Estimates for ideal, clean interfaces

| crystal | method | remark | work of separation [J/m^2] |
|---|---|---|---|
| Fm-3m YB12(110) on Fm-3m Li2Se(110) | ML-r²SCAN+rVV10 | this method failed a lab check: work of separation | 1.29 |
| hexagonal Sm (0001) on an orthorhombic YGe3 (001) substrate | ML-r²SCAN+rVV10 | - | 2.36 |
| rhombohedral PdCoO2 (0001) on a FeB-type TiB (101) substrate | ML-r²SCAN+rVV10 | - | 5.92 |
| hexagonal Sc5Si3 (0001) on a trigonal Nd2O2S (0001) substrate | ML-r²SCAN+rVV10 | this method failed a lab check: work of separation | 1.57 |
| Pnma LaYO3(001) on I-42d AgInS2(101) | ML-r²SCAN+rVV10 | - | 1.34 |
| B1 KF (100) on an orthorhombic Sb2Se3 (100) substrate | ML-r²SCAN+rVV10 | - | 0.18 |
| loellingite FeAs2 (010) on an orthorhombic InGaN2 (010) [wurtzite (10-10)] substrate | ML-r²SCAN+rVV10 | - | 1.12 |
| cubic KCl (100) on a monoclinic Ga2S3 (010) substrate | ML-r²SCAN+rVV10 | - | 0.23 |
| tetragonal Cs2HgO2 (001) on a cubic BP (100) substrate | ML-r²SCAN+rVV10 | - | 0.52 |
| cubic TmAu (110) on a cubic YN (100) substrate | ML-r²SCAN+rVV10 | this method failed a lab check: work of separation | 1.61 |
| cubic MgAg (100) on a kesterite-type Cu2ZnSnS4 (001) substrate | ML-r²SCAN+rVV10 | this method failed a lab check: work of separation | 1.92 |
| γ-Ni (111) on a body-centered cubic Li (100) substrate | ML-r²SCAN+rVV10 | - | 2.39 |
| orthorhombic Ru4Si3 (001) on a tetragonal NbRu (111) substrate | ML-r²SCAN+rVV10 | - | 5.28 |
| cubic GaAs (111)B on a tetragonal K2PdCl4 (100) substrate | ML-r²SCAN+rVV10 | - | 0.23 |
| cubic HoTl (111) on a rock-salt NbN (100) substrate | ML-r²SCAN+rVV10 | - | 1.85 |
| orthorhombic ZnSb (100) on a tetragonal Cu2CdSnS4 (001) substrate | ML-r²SCAN+rVV10 | - | 0.44 |